These calculated values have been blurred a little, so none is exact

Formula, Case, Method, Binding energy (positive if they attract) (between neutral defects) [eV]
m-HfO2, N-on-O substitution adjacent to Li at an interstitial site, approximate HSE06, 3.92